These calculated values have been blurred a little, so none is exact.

Question: For Ag on Cd's site next to Na on Cd's site in zinc-blende CdTe (F-43m), what is the metastable Ec − ε(-/2-) in approximate DFT-HSE06? Answer: about 0.66 eV.
For the acceptor ionization energy (0/-) for S on N's site next to Zn on Al's site in wurtzite AlN (P63mc) (remark: at or just beyond a band edge in HSE06), the approximate PBE0 value is about 6.35 eV.
For the aluminum–vacancy complex (AlSi–VSi) in diamond cubic Si (#227), the Ec − ε(0/-) expected from approximate DFT-HSE06 is 1.0 eV.
Approximate r²SCAN with HSE06 band edges predicts the n-type barrier height for the NbGe2/GaSb (001) metal-semiconductor junction (remark: this method failed a lab check: a barrier's change between two contacts on one III–V crystal; this method failed a lab check: a barrier's change between two nitrides or other such compounds on Si or Ge) to be 0.5 eV.
Approximate r²SCAN+rVV10 with HSE06 band edges predicts the hole barrier from WSeTe into MoTeSe for a MoTeSe/WSeTe heterobilayer (remark: this method failed a lab check: barrier for holes) to be 1.7 eV.
For the pairing energy (positive means attraction) for neutral pair from neutral constituents for the sulfur–zinc complex (SP–ZnGa) in cubic GaP, the approximate DFT-HSE06 value is 2.82 eV.
Modelling the VB2/ZnO (10-10) metal-semiconductor junction (remark: this method failed its lab check) with approximate r²SCAN with HSE06 band edges, one finds that the p-type barrier height is about 2.9 eV.
The unrelaxed work of separation for Al3In deposited on SiO2 (remark: a learned potential made the glass), according to approximate DFT-r2SCAN, is about 0.5 J/m2.
Within the approximate DFT-HSE06 approximation, the pairing energy (positive means attraction) for neutral pair from neutral constituents for C on Ga's site next to Li on Ga's site in wurtzite GaN (P63mc) takes the value about 4.19 eV.
Approximate DFT-r2SCAN predicts the Q (diffusion) for vacancy-mediated tantalum diffusion on the copper sublattice in fcc Cu to be about 1.83 eV.
Here the pairing energy (positive means attraction) for Fermi level at the valence band maximum for the silicon–tellurium complex (SiIn–TeAs) in CuAu-type In0.5Ga0.5As (chemically ordered alloy) is given by approximate DFT-HSE06 as -0.22 eV.
Q: What is the approximate r²SCAN+rVV10 with HSE06 band edges electron barrier from HfS2 into YOBr for an YOBr/HfS2 heterobilayer? A: 2.8 eV.
When vacancy-mediated carbon diffusion on the oxygen sublattice in rutile TiO2 (charge state 0) (remark: The test that the top is a first-order saddle didn't settle) is treated with approximate DFT-r2SCAN, the three-dimensional migration energy is 1.28 eV.
The approximate r²SCAN with HSE06 band edges n-type barrier height for the OsO2/4H-SiC (0001) metal-semiconductor junction (remark: this method failed its lab check) is 1.53 eV.
For the p-type barrier height for the LuSi/Ga2AsP (001) metal-semiconductor junction (remark: this method failed its lab check), the approximate r²SCAN with HSE06 band edges value is about 0.88 eV.
Property: three-dimensional migration energy; system: Cl(i) migration in rock-salt MgO (charge state -1); approximate DFT-r2SCAN value: about 0.95 eV.
For single-layer WSi2N4 in contact with Ag (100), the unrelaxed work of separation W_sep expected from approximate r²SCAN+rVV10 is 0.60 J/m2.
The approximate DFT-r2SCAN functional places the minimum computed energy of the pair at 4.77 Å relative to the pair at its shortest separation (total charge -2) for the nitrogen–nitrogen complex (NS–NS) in 2H-MoS2 (remark: N_S–N_S(-2) has its parts in two layers) at about -0.09 eV.
